MgNH (space group P6/m); ML-r2SCAN; Pugh ratio (K/G): 2.17
KNp2SbF9 (space group C2/m); ML-r2SCAN+U; spin polarisation at the Fermi level: 100 %